ML-r2SCAN predicts that GaAs(110) covered by VIr has an energy per unit interface area of 1.2 J m-2.